Estimated by a model fitted to DFT

Calculations on a film of cubic TaN(100) on cubic Rb₂PtCl₆(100) with estimated r2SCAN+rVV10 (remark: this method failed a lab check: work of separation) yield an interface separation energy of 0.45 J/m^2.

With estimated r2SCAN+rVV10, we obtain for a film of cubic Nb₃Al₂C(100) on orthorhombic ZrO₂(100) (remark: this method failed a lab check: work of separation) an interface separation energy of 2.22 J/m^2.

With estimated r2SCAN+rVV10, we obtain for a film of cubic PtSn₂(110) on cubic PrHg(110) an interface separation energy of 1.89 J/m^2.

With estimated r2SCAN+rVV10, we obtain for a film of orthorhombic Sr₂Ta₂O₇(010) on cubic ScPdSb(110) an interface separation energy of 0.86 J/m^2.

With estimated r2SCAN+rVV10, we obtain for a film of cubic K(111) on cubic Nb₃Au(111) an interface separation energy of 1.15 J/m^2.

Calculations on a film of cubic NbIr₃(111) on hexagonal WS₂(0001) with estimated r2SCAN+rVV10 (remark: this method failed a lab check: work of separation) yield an interface separation energy of 1.39 J/m^2.

Calculations on a film of orthorhombic Cr₃C₂(001) on cubic ScPt₃(100) with estimated r2SCAN+rVV10 yield an interface separation energy of 4.83 J/m^2.

Calculations on a film of cubic LiBr(100) on rhombohedral Bi₂Te₃(0001) with estimated r2SCAN+rVV10 yield an interface separation energy of 0.23 J/m^2.

Calculations on Pnma SnSe(100) on R-3m KHoS2(0001) with estimated r2SCAN+rVV10 yield an interface separation energy of 0.26 J/m^2.

Calculations on a film of orthorhombic YSi(111) on hexagonal Mg(0001) with estimated r2SCAN+rVV10 yield an interface separation energy of 1.42 J/m^2.

Calculations on Fm-3m Co(100) on P-3m1 Pd3P2S8(0001) with estimated r2SCAN+rVV10 (remark: this method failed a lab check: work of separation) yield an interface separation energy of 1.01 J/m^2.

With estimated r2SCAN+rVV10, we obtain for P21/c Pd7Se2(001) on Pnma LaGaO3(100) (remark: this method failed a lab check: work of separation) an interface separation energy of 1 J/m^2.

With estimated r2SCAN+rVV10, we obtain for a film of rhombohedral CaSnO₃(0001) on cubic Co₃O₄(111) an interface separation energy of 1.82 J/m^2.

With estimated r2SCAN+rVV10, we obtain for the Ti(0001)–TiO₂(001) (anatase structure) interface (remark: this method failed a lab check: a work of adhesion's change between two substrates) a work of interfacial separation per unit area of 3.25 J/m^2.

With estimated r2SCAN+rVV10, we obtain for a film of hexagonal Lu(0001) on orthorhombic V₆Si₅(011) an interface separation energy of 3.53 J/m^2.

Calculations on a film of cubic TiC(100) on orthorhombic FeSi₂(110) with estimated r2SCAN+rVV10 (remark: this method failed a lab check: work of separation) yield an interface separation energy of 2.9 J/m^2.

Calculations on a film of hexagonal Ti₃Al(101̄0) on cubic NdPt₂(111) with estimated r2SCAN+rVV10 yield an interface separation energy of 4 J/m^2.

Calculations on a film of orthorhombic TiGe₂(001) on cubic RuAl(100) with estimated r2SCAN+rVV10 yield an interface separation energy of 5.15 J/m^2.

Calculations on a film of cubic Fe₃Al(110) on rhombohedral Sr₂NBr(101̄4) with estimated r2SCAN+rVV10 (remark: this method failed a lab check: work of separation) yield an interface separation energy of 1.57 J/m^2.

Calculations on a film of orthorhombic SrSn(010) on orthorhombic Li₂PdO₂(011) with estimated r2SCAN+rVV10 (remark: this method failed a lab check: work of separation) yield an interface separation energy of 1.13 J/m^2.

With estimated r2SCAN+rVV10, we obtain for a film of tetragonal InGaP₂(100) [zincblende (110)] on cubic NaCl(100) an interface separation energy of 0.35 J/m^2.

Calculations on a film of trigonal Er₂O₂Se(0001) on hexagonal WSe₂(0001) with estimated r2SCAN+rVV10 yield an interface separation energy of 0.36 J/m^2.

Calculations on a film of tetragonal Na₂HgO₂(001) on hexagonal WSe₂(0001) with estimated r2SCAN+rVV10 yield an interface separation energy of 0.29 J/m^2.

Calculations on a film of hexagonal Ti₂InN(0001) on cubic LiBr(100) with estimated r2SCAN+rVV10 (remark: this method failed a lab check: work of separation) yield an interface separation energy of 0.81 J/m^2.

With estimated r2SCAN+rVV10, we obtain for a film of cubic YB₆(111) on cubic Fe₃Al(110) an interface separation energy of 2.88 J/m^2.

Calculations on a film of cubic LaRh₂(111) on orthorhombic Cr₃C₂(001) with estimated r2SCAN+rVV10 yield an interface separation energy of 3 J/m^2.

Calculations on a film of cubic Cs₂SnCl₆(100) on rhombohedral SbI₃(101̄1) with estimated r2SCAN+rVV10 yield an interface separation energy of 0.19 J/m^2.

Calculations on a film of rhombohedral NaInSe₂(101̄4) on triclinic Nb₂Se₉(001) with estimated r2SCAN+rVV10 yield an interface separation energy of 0.22 J/m^2.

Calculations on a film of monoclinic MoTe₂(001) on hexagonal Ti₂GaC(101̄0) with estimated r2SCAN+rVV10 yield an interface separation energy of 0.85 J/m^2.

Calculations on a film of tetragonal CrO₂(100) on cubic PaAs(100) with estimated r2SCAN+rVV10 yield an interface separation energy of 2.81 J/m^2.

Calculations on Ba(110) on Ti5Si3(10−10) (Mn5Si3 structure) with estimated r2SCAN+rVV10 (remark: this method has passed no lab check, and failed one on pairs that react) yield a work of interfacial separation per unit area of 1.85 J/m^2.

Calculations on the Cu(111)–N-terminated TaN(112̄1) (ε-TaN structure) interface with estimated r2SCAN+rVV10 (remark: this method has passed no lab check, and failed one on pairs that react) yield a work of interfacial separation per unit area of 2.4 J/m^2.